ML-GGA-PBEsol gives EuSn3 in C222_1 an electrical resistivity at 300 K of 61 μΩ-cm.
ML-r²SCAN predicts that SrLu3Ti4O12 in Pm has a shear modulus of elasticity of 88 GPa.
ML-r2SCAN+rVV10 with HSE06 band edges gives Ni2Ge(001) deposited on MgI2(0001) (remark: this method failed a lab check) an n-type Schottky barrier of 1.20 eV.
ML-HSE06 with spin–orbit coupling predicts that Zn0.1875Cd0.8125Se/In0.4375Al0.5625As on InP(001) (remark: this method failed a lab check) has a valence band offset of Zn0.1875Cd0.8125Se with respect to In0.4375Al0.5625As of -0.52 eV.
ML-r2SCAN+rVV10 predicts that the monolayer Bi2Te3/Pd(100) interface has a rigid work of separation of 2.42 J m⁻².
ML-r2SCAN with hybrid band edges predicts that the amorphous Ti0.7Hf0.3O2/SiGe3 heterojunction (remark: a learned potential made the glass; this method failed a lab check) has an electron tunneling barrier of 0.99 eV.
ML-r²SCAN gives Zr2Ga7Fe4 in P6_3/mmc a predicted energy gap of 0.00 eV.
ML-r²SCAN gives Sr2Zn7Cl18 in P-1 a hole mass of 7.9 m₀.